Calculated results with some random noise added

{"compound": "GaN (gallium nitride)", "system": "complex formed by an In-on-Ga substitution and a Fe-on-Ga substitution", "method": "approximate HSE06 hybrid DFT", "(0/-1) CTL above the VBM [eV]": 2.63}
{"compound": "baddeleyite-type hafnium oxide", "system": "complex formed by the F interstitial and a Lu-on-Hf substitution", "method": "approximate HSE06 hybrid DFT", "remark": "Lu_Hf–F_i(+1) can rearrange into a lower defect; the host may rearrange around Lu_Hf–F_i(+1); a lower state of Lu_Hf–F_i(+1) may be missing; Lu_Hf–F_i can rearrange into a lower defect; F_i(+1) can rearrange into a lower defect; F_i can rearrange into a lower defect", "pair binding energy (Fermi level at the host's own trapped hole's level, energy cost of separating the pair) [eV]": 0.72}
{"compound": "bixbyite yttrium oxide", "system": "complex formed by an O self-interstitial and the H interstitial", "method": "approximate HSE06 hybrid DFT", "(+2/+1) CTL above the VBM [eV]": 0.42}
{"compound": "GaAs (gallium arsenide)", "system": "complex formed by a vacant As site and a Mg-on-Ga substitution", "method": "approximate HSE06 hybrid DFT", "remark": "v_As can rearrange into a lower defect", "pair binding energy ((Mg_Ga–Va_As)^-1 from Mg_Ga^-1 + Va_As^0, energy cost of separating the pair) [eV]": 0.99}
{"compound": "tetragonal strontium titanate", "system": "complex formed by the H interstitial and an Al-on-Ti substitution", "method": "approximate HSE06 hybrid DFT", "remark": "sensitive to the host's soft mode; the perfect host can distort, which the reference lacks", "(+1/0) CTL above the VBM [eV]": 0.3}
{"compound": "alpha-Al2O3", "space_group": "R-3c", "system": "Ca on Al's site next to interstitial Cu", "method": "approximate HSE06 hybrid DFT", "pair binding energy ((Ca_Al–Cu_i)^+2 from Ca_Al^0 + Cu_i^+2, energy cost of separating the pair) [eV]": 0.74}
{"compound": "h-BN", "space_group": "P63/mmc", "system": "Al on B's site next to Al on B's site", "method": "approximate HSE06 hybrid DFT", "remark": "Al_B–Al_B(0) has rearranged away from the named sites", "pair binding energy (neutral pair from neutral constituents, energy cost of separating the pair) [eV]": 1.04}
{"compound": "4H-SiC", "space_group": "P63mc", "system": "P on Si's site next to a vacancy of C", "method": "approximate HSE06 hybrid DFT", "(0/-1) CTL above the VBM [eV]": 2.98}
{"compound": "bixbyite indium oxide", "system": "S-on-O substitution", "method": "approximate HSE06 hybrid DFT", "(+2/0) CTL above the VBM [eV]": 0.76}
{"compound": "monoclinic ordered Hf0.5Zr0.5O2", "space_group": "Pc, monoclinic", "system": "complex formed by a Ta-on-Hf substitution and a Sr-on-Hf substitution, an ordered alloy", "method": "approximate HSE06 hybrid DFT", "remark": "Sr_Hf–Ta_Hf(-6) can rearrange into a lower defect; some electrons of Sr_Hf–Ta_Hf(-6) may be the host's own; Sr_Hf–Ta_Hf(-6) may not be converged; some electrons of Ta_Hf(-4) may be the host's own", "pair binding energy ((Sr_Hf–Ta_Hf)^-6 from Sr_Hf^-2 + Ta_Hf^-4, energy cost of separating the pair) [eV]": -1.24}
{"compound": "monoclinic InGaZnO4 (IGZO)", "space_group": "P2/m, monoclinic", "system": "complex formed by a N-on-O substitution and an Al-on-Zn substitution, an ordered alloy", "method": "approximate HSE06 hybrid DFT", "(+1/0) CTL above the VBM [eV]": 1.1}
{"compound": "tetragonal TiO2 (titanium dioxide)", "space_group": "I41/amd, tetragonal", "system": "migration of the Mn interstitial, anatase, 3+ charge state, unpaired electrons: 4", "method": "approximate HSE06 hybrid DFT", "E_mig for 3D diffusion [eV]": 1.55}
{"compound": "MgO", "space_group": "Fm-3m", "system": "As migration by the interstitial mechanism, rock-salt, charge +3", "method": "approximate r2SCAN meta-GGA", "E_mig for 3D diffusion [eV]": 1.93}
{"compound": "tetragonal germanium dioxide", "system": "complex formed by a vacant O site and a F-on-O substitution", "method": "approximate HSE06 hybrid DFT", "pair binding energy ((F_O–Va_O)^+3 from F_O^+1 + Va_O^+2, energy cost of separating the pair) [eV]": -0.77}
{"compound": "m-zirconia", "system": "complex formed by a Ge-on-Zr substitution and a Ge-on-Zr substitution", "method": "approximate HSE06 hybrid DFT", "pair binding energy (Fermi level in the middle of the gap, energy cost of separating the pair) [eV]": 0.48}
{"compound": "Si (silicon)", "system": "migration of the Be interstitial, 2+ charge state", "method": "approximate r2SCAN meta-GGA", "remark": "The lowest form's or the saddle's largest moves, in the smaller cell and then in HSE06, add up to over 0.8 Å, so HSE06's value is less sure", "E_mig for 3D diffusion [eV]": 0.23}